Surrogate-model predictions

I4/mcm Nb5Si3(110) on Fm-3m Rb2Se(111) was studied in ML-r²SCAN+rVV10 (remark: this method failed a lab check: work of separation), where its work of separation equals 0.76 J/m². cubic Ta(110)/tetragonal AcOCl(001) was studied in ML-r²SCAN+rVV10 (remark: this method failed a lab check: work of separation), where its work of separation equals 0.68 J/m². Within ML-r²SCAN+rVV10, hexagonal Co(101̄0)/cubic CaO(100) (remark: this method failed a lab check: work of separation) is found to have a work of separation of 1.08 J/m². hexagonal Mg(101̄0)/orthorhombic TaB(010) was studied in ML-r²SCAN+rVV10, where its work of separation equals 3.17 J/m². cubic HfW₂(111)/cubic ScB₁₂(111) was studied in ML-r²SCAN+rVV10, where its work of separation equals 8.27 J/m². Within ML-r²SCAN+rVV10, monoclinic NbSb₂(201̄)/trigonal SiO₂(101̄0) (remark: this method failed a lab check: work of separation) is found to have a work of separation of 1.47 J/m². cubic Pt(111)/cubic GaAs(111)A was studied in ML-r²SCAN+rVV10 (remark: this method failed a lab check: work of separation), where its work of separation equals 2.31 J/m². Within ML-r²SCAN+rVV10, orthorhombic Ag₂BaSnS₄(001)/cubic KBr(110) is found to have a work of separation of 0.42 J/m². Pnma Ni2Si(001) on Fd-3m MgIn2S4(100) was studied in ML-r²SCAN+rVV10 (remark: this method failed a lab check: work of separation), where its work of separation equals 1.44 J/m². P4/nmm Bi2OS2(001) on R-3m Ba3P2O8(0001) was studied in ML-r²SCAN+rVV10, where its work of separation equals 0.36 J/m². Within ML-r²SCAN+rVV10, tetragonal NbRu(111)/trigonal BeF₂(101̄0) (remark: this method failed a lab check: work of separation) is found to have a work of separation of 1.08 J/m². Within ML-r²SCAN+rVV10, Y(0001) deposited on N-terminated Ti₃AlN(001) (remark: this method has passed no lab check, and failed one on pairs that react) is found to have a work of separation of 2.51 J/m².